Machine-learning estimates, not calculations

{"compound": "wurtzite AlN", "space_group": "P63mc", "system": "complex of the Cr interstitial and Y occupying one Al site at nearest-neighbour separation", "method": "ML-estimated HSE06", "binding energy with the Fermi level at the conduction band's bottom [eV]": 0.72}
{"compound": "ferroelectric orthorhombic HfO2", "system": "nearest-neighbour pair of one I atom in place of a host O atom and C substituting for O", "method": "surrogate HSE06", "fixed-charge binding energy for C_O(-2) + I_O(+1) → C_O–I_O(-1) [eV]": 0.91}